Machine-learning estimates, not calculations

Task: estimate the ML-predicted r²SCAN+rVV10 result for an orthorhombic molybdenum diphosphide (111)/tetragonal bismuth oxyselenide (101) junction (remark: this method failed a lab check: work of separation).
Answer: interface separation energy 0.79 J m⁻²

Q: What does ML-predicted r²SCAN+rVV10 give for a cubic ruthenium aluminide (100)/Pu2C3-type yttrium sesquicarbide (100) junction?
A: The interface separation energy is 3.86 J m⁻².

Task: estimate the ML-predicted r²SCAN+rVV10 result for an A15 Nb3Au(110)/L12 NbRh3(100) junction.
Answer: interface separation energy 4.9 J m⁻²

Task: estimate the ML-predicted r²SCAN+rVV10 result for a cubic barium fluoride (110)/monoclinic zirconium triselenide (001) junction.
Answer: interface separation energy 0.25 J m⁻²